Estimated by a model fitted to DFT

formula & symmetry & system & theory & remark & result \\
\hline
o-hafnia & Pca2_1 & arsenic substitutional on oxygen complexed with a tellurium substitutional on oxygen (AsO–TeO) & ML-estimated HSE06 & shallow levels aren't counted & transition level ε(-/+) measured from the VBM 2.92 eV \\
tetragonal germania & - & iodine substitutional on oxygen complexed with a scandium substitutional on germanium (IO–ScGe) & ML-predicted HSE06 & - & binding energy Eb ((I_O–Sc_Ge)²⁺ from I_O²⁺ + Sc_Ge⁰, positive means attraction) 1.63 eV \\
silicon carbide & F-43m & carbon-vacancy-assisted migration of carbon-site ruthenium, 3C, charge state -1 & ML-r2SCAN & - & migration barrier 4.76 eV \\
2H-tungsten disulphide & - & gallium substitutional on tungsten complexed with the nitrogen interstitial (Ga_W–N_i) & surrogate HSE06 & shallow levels aren't counted & acceptor ionization energy (-/0) 0.45 eV \\
TiO2 & I41/amd & Ta migration by the interstitial mechanism, anatase, charge +5 & ML-estimated r2SCAN & - & migration barrier 2.34 eV \\
α-aluminum oxide & R-3c & bromine substitutional on oxygen complexed with an indium substitutional on aluminum (BrO–InAl) & ML-estimated HSE06 & shallow levels aren't counted & transition level ε(2+/3+) measured from the VBM 0.12 eV \\
zinc blende indium(III) phosphide & - & fluorine substitutional on phosphorus complexed with interstitial indium (F_P–In_i) & estimated HSE06 & shallow levels aren't counted & transition level ε(+/3+) measured from the VBM 0.6 eV \\
BAs & F-43m & Hf migration by the interstitial mechanism, zinc-blende, charge 0 & surrogate r2SCAN & - & migration barrier 2.63 eV \\
silicon & Fd-3m & Be_i diffusion, diamond-cubic, charge state 0 & surrogate r2SCAN & - & migration barrier 0.6 eV \\
hexagonal gallium(III) nitride & - & boron substitutional on gallium complexed with a potassium substitutional on gallium (BGa–KGa) & estimated HSE06 & shallow levels aren't counted & transition level ε(2-/-) measured down from the CBM 1.54 eV \\
wurtzite ZnO & P63mc & Ge on Zn's site next to a vacancy of Zn & ML-estimated HSE06 & - & binding energy Eb ((Ge_Zn–V_Zn)⁺ from Ge_Zn²⁺ + V_Zn⁻, positive means attraction) 1.55 eV \\
copper(I) oxide & Pn-3m & zirconium substitutional on copper complexed with the iron interstitial (Zr_Cu–Fe_i) & ML-predicted HSE06 & shallow levels aren't counted & transition level ε(0/+) measured from the VBM 1.42 eV \\
zinc-blende ZnS & F-43m & Al on Zn's site next to F on S's site & ML-HSE06 & - & binding energy Eb (neutral defects, positive means attraction) 1.81 eV \\
Ga1 In1 O4 Zn1 & P2/m & boron on the zinc site next to a gallium-on-zinc antisite, an ordered alloy & estimated HSE06 & - & binding energy Eb ((B_Zn–Ga_Zn)²⁺ from B_Zn⁺ + Ga_Zn⁺, positive means attraction) -0.24 eV \\
zinc blende SiGe & - & gallium substitutional on silicon complexed with the iron interstitial (Ga_Si–Fe_i), ordered alloy & ML-HSE06 & - & binding energy Eb (neutral defects, positive means attraction) 0.92 eV \\
cubic diamond (carbon) & - & substitutional boron dopant complexed with the sodium interstitial (B_C–Na_i) & surrogate HSE06 & - & binding energy Eb (Fermi level at the conduction band minimum, positive means attraction) 1.25 eV \\
HZO & Pc & carbon substitutional on oxygen complexed with the nitrogen interstitial (C_O–N_i), ordered alloy & ML-HSE06 & shallow levels aren't counted & transition level ε(+/3+) measured from the VBM 3.05 eV \\
sinoite (disilicon dinitride oxide) & - & vacancy on the silicon sublattice complexed with the hydrogen interstitial (V_Si–H_i) & ML-HSE06 & shallow levels aren't counted & transition level ε(2-/-) measured from the VBM 2.89 eV \\
antiferrodistortive STO & - & carbon substitutional on strontium complexed with a lanthanum substitutional on strontium (CSr–LaSr) & estimated HSE06 & shallow levels aren't counted & transition level ε(-/+) measured from the VBM 3.13 eV \\
silicon nitride & P6_3/m & nitrogen-vacancy-assisted migration of nitrogen-site carbon, β-phase, charge state 0 & surrogate r2SCAN & - & migration barrier 5.07 eV \\
zirconium dioxide & P4_2/nmc & Co_i diffusion, tetragonal, charge state +2 & ML-predicted r2SCAN & - & migration barrier 2.31 eV \\
beta-gallium(III) oxide & C2/m & vacancy on the gallium sublattice complexed with the beryllium interstitial (V_Ga–Be_i) & ML-estimated HSE06 & shallow levels aren't counted & acceptor ionization energy (-/0) 1.71 eV \\
2H-tungsten diselenide & - & beryllium substitutional on tungsten complexed with a vacancy on the tungsten sublattice (BeW–VW) & estimated HSE06 & - & binding energy Eb (Fermi level at the valence band maximum, positive means attraction) 1.64 eV \\
2H-molybdenum disulphide & - & fluorine substitutional on sulfur complexed with a silicon substitutional on molybdenum (FS–SiMo) & ML-predicted HSE06 & - & binding energy Eb (neutral defects, positive means attraction) 1.41 eV \\
c-BN & - & As on N's site next to Cu on B's site & estimated HSE06 & - & binding energy Eb (Fermi level at the valence band maximum, positive means attraction) 3.2 eV \\
low quartz (silicon dioxide) & - & arsenic substitutional on silicon complexed with the lithium interstitial (As_Si–Li_i) & estimated HSE06 & - & binding energy Eb (Fermi level at the valence band maximum, positive means attraction) -1.31 eV \\
rock salt magnesia & - & boron substitutional on magnesium complexed with a barium substitutional on magnesium (BMg–BaMg) & ML-predicted HSE06 & shallow levels aren't counted & transition level ε(0/+) measured from the VBM 5.75 eV \\
zirconium orthosilicate & I4_1/amd & I_i diffusion, zircon-type, charge state -1 & surrogate r2SCAN & - & migration barrier 0.21 eV \\
wurtzite aluminum nitride & - & calcium substitutional on aluminum complexed with a phosphorus substitutional on aluminum (CaAl–PAl) & surrogate HSE06 & - & binding energy Eb ((Ca_Al–P_Al)³⁻ from Ca_Al⁻ + P_Al²⁻, positive means attraction) -0.36 eV \\
CuAu-I ordered InGaAs2 & - & beryllium substitutional on gallium complexed with a niobium substitutional on indium (BeGa–NbIn), ordered alloy & ML-HSE06 & shallow levels aren't counted & transition level ε(-/+) measured from the VBM 0.54 eV \\
zinc(II) selenide & F-43m & zinc-vacancy-assisted migration of zinc-site lanthanum, zinc-blende, charge state -1 & ML-predicted r2SCAN & - & migration barrier 1.83 eV \\
zirconium mononitride & Fm-3m & zirconium-vacancy-assisted migration of zirconium-site lanthanum, rock-salt & surrogate r2SCAN & - & migration barrier 4.06 eV \\